Estimates for ideal, clean interfaces

Task: estimate the ML-estimated r2SCAN+rVV10 result for Fm-3m Al(100) on F-43m ScNiBi(100) (remark: this method failed a lab check: work of separation).
Answer: W_sep 2.3 J/m²

Task: estimate the ML-estimated r2SCAN+rVV10 result for the P6_3mc GaN(0001)B/Fm-3m Li2Te(111) interface.
Answer: W_sep 1.4 J/m²